Ba2NaErTa2WS10 (R3) by ML-DFT (r2SCAN) => low-frequency dielectric constant 19.9
tetragonal Ba2NiRuSi2(115) slab (No. 115) by ML-RPBE => energy of oxygen adsorption with the revised Perdew–Burke–Ernzerhof (RPBE) functional -1.66 eV
cubic Cd2Pa2O7 (No. 227) by ML-hybrid DFT (HSE06) => high-frequency dielectric constant ε∞ 4.37
P21/m ZrTe3(001) on Fddd RuGa2(001) by ML-r²SCAN+rVV10 with HSE06 band edges (remark: this method failed a lab check) => n-type Schottky barrier 0.85 eV
Al0.25Ga0.75As/Al0.8125Ga0.1875P on GaAs0.875P0.125(110) by ML-HSE06 + spin-orbit coupling (remark: this method failed a lab check) => conduction band discontinuity ΔEc (positive if higher in Al0.8125Ga0.1875P) -0.33 eV
interface of Na0.5Ag0.5SbO3 with K0.5Na0.5NbO3, (001) orientation, at the in-plane lattice constant of K0.5Ag0.5NbO3 by an ML model of a dielectric-dependent hybrid + spin-orbit coupling (remark: this method failed a lab check) => conduction band discontinuity ΔEc (positive if higher in K0.5Na0.5NbO3) 1.13 eV
film of LiBr(100) on Sm2O2S(01-11) by ML-r²SCAN+rVV10 with HSE06 band edges (remark: 4f levels left out) => valence band discontinuity ΔEv (positive if higher in LiBr) -0.84 eV
Mn2W3Re2 (P63/mcm) by ML-DFT (r2SCAN) => formation energy from the elements 0.07 eV/atom
interface of GaAsP (P content 56.25%) with GaP, (001) orientation, at the in-plane lattice constant of AlP by ML-HSE06 + spin-orbit coupling (remark: this method failed a lab check) => valence band discontinuity ΔEv (positive if higher in GaAs0.4375P0.5625) 0.31 eV
Sc7Rh2Bi2 (Imm2) by ML-DFT (r2SCAN) => predicted band gap 0.00 eV
interface of Al0.375Ga0.625As0.875P0.125 with ZnSeTe (Te content 6.25%), (110) orientation, at the in-plane lattice constant of Si0.5Ge0.5 by ML-HSE06 + spin-orbit coupling (remark: this method failed a lab check) => conduction band discontinuity ΔEc (positive if higher in ZnSe0.9375Te0.0625) -0.25 eV
hexagonal Ti5AgBi3(0001) slab (No. 193) by ML-r²SCAN+rVV10 => electron work function 3.62 eV
orthorhombic NiCo2Si2 (No. 62) by ML-DFT (r2SCAN) => predicted band gap 0.00 eV
β-Al0.5In0.25Ga1.25O3/β-Al1.25In0.25Ga0.5O3 on β-Al1.25Ga0.75O3(001) by an ML model of a dielectric-dependent hybrid + spin-orbit coupling (remark: this method failed a lab check) => valence band discontinuity ΔEv (positive if higher in β-Al0.5In0.25Ga1.25O3) 0.29 eV
film of trigonal La2O3(01-11) on SnSe(100) [Pnma], lattice match 2 by ML-r²SCAN+rVV10 with HSE06 band edges => valence band discontinuity ΔEv (positive if higher in La2O3) -2.37 eV
interface of Al0.625Ga0.375As0.9375Sb0.0625 with CdSTe (Te content 12.5%), (001) orientation, at the in-plane lattice constant of InP by ML-HSE06 + spin-orbit coupling (remark: this method failed a lab check) => conduction band discontinuity ΔEc (positive if higher in CdS0.875Te0.125) -0.83 eV
tetragonal Zr2Ga2In(310) slab (No. 127) by ML-DFT (r2SCAN) => electron work function 4.19 eV
NiZnAl2 (Pnma) by ML-DFT (r2SCAN) => rigidity modulus 64 GPa
melt-quenched amorphous Ge32Te33Se35 by ML-DFT (r2SCAN) (remark: a learned potential made the glass) => dielectric constant κ (static) 15.3
film of AuBe on amorphous ZrO2 by ML-DFT (r2SCAN) (remark: a learned potential made the glass) => unrelaxed work of adhesion 2.71 J/m2
interface of In0.625Ga0.375As0.8125P0.1875 with MgSeTe (Te content 6.25%), (001) orientation, at the in-plane lattice constant of InP0.625Sb0.375 by ML-HSE06 + spin-orbit coupling (remark: this method failed a lab check) => valence band discontinuity ΔEv (positive if higher in In0.625Ga0.375As0.8125P0.1875) 1.44 eV
orthorhombic Ba2TiSe4 (No. 62), germanium dopant on a selenium site by ML-hybrid DFT (HSE06) (remark: further charges may be stable) => (+/0) level relative to the valence band maximum 1.29 eV
amorphous Fe62Ni24Zr14 by ML-DFT (r2SCAN) (remark: a learned potential made the glass; the modulus is about 15% above a fully relaxed glass's) => elastic modulus (E) 128 GPa
rhombohedral Pd6Au (No. 166), neutral gold vacancy defect, Au-rich regime by ML-DFT (r2SCAN) => E_f 1.59 eV